Estimates, from a fitted model

Property summary for RbU2FeO8: ML-estimated heat of formation, -2.89 eV/atom.